ML-HSE gives substitutional fluorine on the selenium site in O$_2$ScSeY [P2$_1$/m, #11] (remark: further charges may be stable) a transition level above valence band (+1/0) of 2.77 eV.

ML-r²SCAN+rVV10 with HSE06 band edges gives Te vacancy in Ca2OTe [P4/nmm] (remark: further charges may be stable) a transition level above valence band (+1/0) of 2.23 eV.

ML-r²SCAN with HSE06 band edges gives Mn on Mo's site in LiInMo3O8 [P3m1] (remark: further charges may be stable) a transition level above valence band (+1/0) of 0.93 eV.

ML-DD-RSH-CAM predicts that substitutional indium on the cadmium site in Cd$_2$Mg$_2$SeTe$_3$ [C2, #5] (remark: further charges may be stable) has a transition level above valence band (+1/0) of 2.53 eV.

ML-r²SCAN with HSE06 band edges gives substitutional manganese on the tin site in barium tin oxide (Ba$_4$Sn$_3$O$_{10}$) [I4/mmm, #139] (remark: further charges may be stable) a transition level above valence band (+1/0) of 0.96 eV.

ML-r²SCAN+rVV10 with HSE06 band edges predicts that substitutional fluorine on the selenium site in cadmium selenide (CdSe) [P6$_3$mc, #186] (remark: further charges may be stable) has a transition level above valence band (+1/0) of 1.55 eV.

ML-HSE predicts that Se on Ba's site in Ba2NpSe4 [Pbam] (remark: further charges may be stable) has a transition level above valence band (+1/0) of 0.45 eV.

ML-PBE0 gives a Mn atom occupying a Mo lattice site (Mn_Mo) in MoO6U [C2/m, monoclinic] (remark: further charges may be stable) a transition level above valence band (+1/0) of 0.89 eV.

ML-r²SCAN with HSE06 band edges predicts that interstitial O in Sm2O3 [R-3c] (remark: further charges may be stable; 4f levels left out) has a transition level above valence band (+1/0) of 0.65 eV.

ML-r²SCAN with HSE06 band edges predicts that substitutional hafnium on the gallium site in GaInN$_2$OZn [Cc, #9] (remark: further charges may be stable) has a transition level above valence band (+1/0) of 1.63 eV.

ML-DD-RSH-CAM gives a nitrogen vacancy in N$_8$Si$_5$Sr$_2$ [Pmn2$_1$, #31] (remark: further charges may be stable) a transition level above valence band (+1/0) of 3.67 eV.

ML-HSE gives substitutional chromium on the copper site in Cu$_3$PSe$_4$ [I-42m, #121] (remark: further charges may be stable) a transition level above valence band (+1/0) of 0.52 eV.

ML-DD-RSH-CAM predicts that interstitial hydrogen in As$_4$Se$_8$Si [F-43m, #216] (remark: further charges may be stable) has a transition level above valence band (+1/0) of 0.97 eV.

ML-r²SCAN with HSE06 band edges predicts that substitutional germanium on the gallium site in ordered Ga$_{0.5}$Al$_{0.5}$P [P-4m2, #115] (remark: further charges may be stable) has a transition level above valence band (+1/0) of 2.13 eV.

ML-DD-RSH-CAM predicts that the strontium self-interstitial in strontium titanium osmium oxide (SrTiOsO$_6$) [C2, #5] (remark: further charges may be stable) has a transition level above valence band (+1/0) of 2.71 eV.

ML-r²SCAN with HSE06 band edges gives Cl on O's site in SrIn2O4 [Pnma] (remark: further charges may be stable) a transition level above valence band (+1/0) of 3.47 eV.

ML-DD-RSH-CAM predicts that substitutional palladium on the selenium site in titanium selenide (TiSe$_2$) [I-42d, #122] (remark: further charges may be stable) has a transition level above valence band (+1/0) of 0.67 eV.

ML-HSE gives an oxygen vacancy in N$_2$O$_6$Sn [P-3m1, #164] (remark: further charges may be stable) a transition level above valence band (+1/0) of 0.86 eV.

ML-HSE predicts that substitutional silicon on the gallium site in lanthanum copper gallium selenide (La$_2$CuGaSe$_5$) [Cmc2$_1$, #36] (remark: further charges may be stable) has a transition level above valence band (+1/0) of 1.28 eV.

ML-HSE gives substitutional bromine on the oxygen site in strontium indium rhodium oxide (Sr$_3$InRhO$_6$) [R-3c, #167] (remark: further charges may be stable) a transition level above valence band (+1/0) of 2.46 eV.

ML-DD-RSH-CAM predicts that a niobium-on-scandium antisite defect in scandium niobium thallium oxide (Sc$_3$Nb$_5$Tl$_2$O$_{20}$) [P2/c, #13] (remark: further charges may be stable) has a transition level above valence band (+1/0) of 4.00 eV.

ML-HSE predicts that Zr on Sc's site in YSc3O6 [Ia-3] (remark: further charges may be stable) has a transition level above valence band (+1/0) of 4.91 eV.

ML-DD-RSH-CAM predicts that Ga on V's site in V2O5 [Cc] (remark: further charges may be stable) has a transition level above valence band (+1/0) of 1.80 eV.

ML-r²SCAN+rVV10 with HSE06 band edges predicts that interstitial lithium in titanium sulfide (TiS$_2$) [P-3m1, #164] (remark: further charges may be stable) has a transition level above valence band (+1/0) of 0.59 eV.